A fitted model's guesses for real and hypothetical materials (not simulated directly):

A neutral Pt vacancy in La3Ni2Pt2Ge4 (Immm) (Pt-rich) was studied in ML-DFT-r2SCAN, where its E_f (unrelaxed) equals 2.22 eV. Within ML-DFT-r2SCAN, a neutral W vacancy in W3Nb3Au (Fd-3m) (W-rich) is found to have an E_f (unrelaxed) of 2.89 eV. Within ML-DFT-r2SCAN, a neutral Sr vacancy in SrON2 (R-3m) (Sr-rich) is found to have an E_f (unrelaxed) of 8.3 eV. Within ML-DFT-r2SCAN, a neutral missing Ge atom (v_Ge) in YGeIn (P4/nmm, tetragonal) (Ge-rich regime) is found to have an E_f (unrelaxed) of 1.15 eV. Within ML-DFT-r2SCAN, a neutral missing Cd atom (v_Cd) in Cd4Se3O (R3m, rhombohedral) (Cd-rich regime) is found to have an E_f (unrelaxed) of 4.08 eV. A neutral missing O atom (v_O) in Ca2GaAlO5 (Ima2, orthorhombic) (O-rich regime) was studied in ML-DFT-r2SCAN, where its E_f (unrelaxed) equals 5.7 eV. A neutral Cu vacancy in ZrCu (P4/nmm) (Cu-rich) was studied in ML-DFT-r2SCAN, where its E_f (unrelaxed) equals 1.34 eV. Within ML-r2SCAN+rVV10, a neutral missing Fe atom (v_Fe) in iron monosulfide (FeS) (P4/nmm, tetragonal) (Fe-rich regime) is found to have an E_f (unrelaxed) of 1.02 eV. Within ML-r2SCAN+rVV10, a neutral missing Sb atom (v_Sb) in Bi3SbO6 (R-3m, rhombohedral) (Sb-rich regime) is found to have an E_f (unrelaxed) of 8.0 eV. Within ML-DFT-r2SCAN, a neutral O vacancy in Mg3SeO6 (R-3) (O-rich) is found to have an E_f (unrelaxed) of 4.13 eV. Within ML-DFT-r2SCAN, a neutral missing N atom (v_N) in Mn4Co2N (Fd-3m, cubic) (N-rich regime) is found to have an E_f (unrelaxed) of 2.07 eV. Within ML-DFT-r2SCAN, a neutral missing Mg atom (v_Mg) in stannite copper magnesium tin sulfide (Mg-rich regime) is found to have an E_f (unrelaxed) of 3.86 eV. A neutral missing Y atom (v_Y) in LaY (Pm-3m, cubic) (Y-rich regime) was studied in ML-DFT-r2SCAN, where its E_f (unrelaxed) equals 1.70 eV. Within ML-DFT-r2SCAN, a neutral missing Al atom (v_Al) in ScAl2 (P6/mmm, hexagonal) (Al-rich regime) is found to have an E_f (unrelaxed) of 1.95 eV. Within ML-DFT-r2SCAN, a neutral missing Sc atom (v_Sc) in ordered In0.5Sc0.5N (Pmc21, orthorhombic) (Sc-rich regime) is found to have an E_f (unrelaxed) of 11.5 eV. A neutral missing La atom (v_La) in La2MnIr3Ge4 (P-4m2, tetragonal) (La-rich regime) was studied in ML-DFT-r2SCAN, where its E_f (unrelaxed) equals 4.68 eV. Within ML-DFT-r2SCAN, a neutral missing B atom (v_B) in BiIn2Al(BO3)4 (C2, monoclinic) (B-rich regime) is found to have an E_f (unrelaxed) of 11.2 eV. Within ML-DFT-r2SCAN, a neutral missing Zn atom (v_Zn) in ZnAlON (Pmn21, orthorhombic) (Zn-rich regime) is found to have an E_f (unrelaxed) of 5.5 eV. Within ML-DFT-r2SCAN, a neutral missing Pd atom (v_Pd) in TiPd8 (I4/mmm, tetragonal) (Pd-rich regime) is found to have an E_f (unrelaxed) of 1.26 eV. A neutral missing Y atom (v_Y) in YGaSn (P-3m1, trigonal) (Y-rich regime) was studied in ML-DFT-r2SCAN, where its E_f (unrelaxed) equals 2.84 eV. Within ML-r2SCAN+rVV10, a neutral Zn vacancy in MgZnTe2 (I-42d) (Zn-rich) is found to have an E_f (unrelaxed) of 3.35 eV. Within ML-DFT-r2SCAN, a neutral missing O atom (v_O) in LiTlBaMgCrO4(PO4)2 (P-3, trigonal) (O-rich regime) is found to have an E_f (unrelaxed) of 2.56 eV. A neutral missing Ti atom (v_Ti) in 312 MAX phase Ti3GeC2 (Ti-rich regime) was studied in ML-DFT-r2SCAN, where its E_f (unrelaxed) equals 5.4 eV. A neutral missing Zn atom (v_Zn) in K2Zn2O3 (P21/c, monoclinic) (Zn-rich regime) was studied in ML-DFT-r2SCAN, where its E_f (unrelaxed) equals 5.6 eV. Within ML-DFT-r2SCAN, a neutral missing Si atom (v_Si) in La3Al2Si2 (Immm, orthorhombic) (Si-rich regime) is found to have an E_f (unrelaxed) of 2.87 eV. Within ML-DFT-r2SCAN, a neutral missing Sc atom (v_Sc) in ScTi3S (Pnma, orthorhombic) (Sc-rich regime) is found to have an E_f (unrelaxed) of 3.13 eV. Within ML-DFT-r2SCAN, a neutral missing S atom (v_S) in CdZn2S3 (Cmc21, orthorhombic) (S-rich regime) is found to have an E_f (unrelaxed) of 4.26 eV. Within ML-DFT-r2SCAN, a neutral missing B atom (v_B) in Sc3SnB5 (P-3m1, trigonal) (B-rich regime) is found to have an E_f (unrelaxed) of 2.90 eV. Within ML-DFT-r2SCAN, a neutral missing In atom (v_In) in In4AlIr (F-43m, cubic) (In-rich regime) is found to have an E_f (unrelaxed) of 1.05 eV. Within ML-DFT-r2SCAN, a neutral missing La atom (v_La) in LaNi2 (Fd-3m, cubic) (La-rich regime) is found to have an E_f (unrelaxed) of 1.85 eV. Within ML-DFT-r2SCAN, a neutral missing Zn atom (v_Zn) in ordered ZnGe0.5Si0.5As2 (I-4, tetragonal) (Zn-rich regime) is found to have an E_f (unrelaxed) of 2.78 eV. Within ML-DFT-r2SCAN, a neutral missing Al atom (v_Al) in La2Au4Ti3Al (P-4m2, tetragonal) (Al-rich regime) is found to have an E_f (unrelaxed) of 2.28 eV.